# Values estimated by a neural network for real and hypothetical materials (not simulated directly)

Q: What does ML-DFT (r2SCAN) give for PdAuTi2 (P-3m1)?
A: The cohesive energy per atom with spin-orbit coupling (SOC) is 4.8 eV/atom.

Task: estimate the ML-DFT (r2SCAN) result for Zr6Co5 (I4/mmm).
Answer: interband part of Im ε(ω) at a photon energy of 1 eV 27